Surrogate-model predictions

[ML-predicted hybrid DFT (HSE06)] monoclinic HfO2 [P21/c], interstitial Fe next to interstitial O: E_bind ((Fe_{i}–O_{i})× from Fe_{i}•• + O_{i}′′, > 0 is attractive) = 1.7 eV
[estimated hybrid DFT (HSE06)] 4H-silicon carbide, B_{Si}–Ni_{i} complex: E_bind ((B_{Si}–Ni_{i})• from B_{Si}× + Ni_{i}•, > 0 is attractive) = 1.94 eV